Estimated by a model fitted to DFT

[ML-r2SCAN+rVV10] P63/mmc Cd(0001) on 4H SiC(0001)A (remark: this method failed a lab check: work of separation): separation work = 1.97 J/m2
[ML-r2SCAN+rVV10] ruthenium diboride-structured ruthenium diboride (210) covered by palladium(001) (remark: this method has passed no lab check, and failed one on pairs that react): ideal work of separation (W_sep) = 4.01 J/m2
[ML-r2SCAN+rVV10] hexagonal ruthenium(10-10)/cubic indium arsenide (110) (remark: this method failed a lab check: work of separation): separation work = 2.59 J/m2
[ML-r2SCAN+rVV10] monoclinic Nb2Se(001)/tetragonal titanium aluminide (110): separation work = 1.71 J/m2
[ML-r2SCAN+rVV10] trigonal hafnium ditelluride (0001)/cubic sodium selenide (111) (remark: this method failed a lab check: work of separation): separation work = 0.26 J/m2
[ML-r2SCAN+rVV10] Pmmn Cu3Al(001) on P63/mmc PtSn(10-10): separation work = 1.82 J/m2
[ML-r2SCAN+rVV10] orthorhombic indium oxyfluoride (011)/orthorhombic Ba2ZnAs2(010): separation work = 1.38 J/m2
[ML-r2SCAN+rVV10] P63/mmc Tm(0001) on I4/mmm NbGa3(101): separation work = 3.17 J/m2
[ML-r2SCAN+rVV10] tetragonal CoPt(001)/Ruddlesden-Popper Ca3Ti2O7(100) (remark: this method failed a lab check: work of separation): separation work = 1.09 J/m2
[ML-r2SCAN+rVV10] Fddd Sc2Te3(001) on C2/m BaBiO3(10-1): separation work = 1.25 J/m2
[ML-r2SCAN+rVV10] cubic tantalum carbide (100)/cubic MgSe2(110) (remark: this method failed a lab check: work of separation): separation work = 0.94 J/m2
[ML-r2SCAN+rVV10] tetragonal barium tungstate (001)/orthorhombic Sr2Sn(001): separation work = 0.71 J/m2
[ML-r2SCAN+rVV10] tetragonal tin monoxide (001)/tetragonal zinc gallium selenide (100): separation work = 0.25 J/m2
[ML-r2SCAN+rVV10] hexagonal Pt2Ge(10-10)/ferroelectric orthorhombic zirconia(110) (remark: this method failed a lab check: work of separation): separation work = 1.38 J/m2
[ML-r2SCAN+rVV10] Fm-3m Ir(100) on Fm-3m Ag(111): separation work = 3.43 J/m2
[ML-r2SCAN+rVV10] I-4 Ti3Ge(110) on Pm-3m TbHg(110): separation work = 2.56 J/m2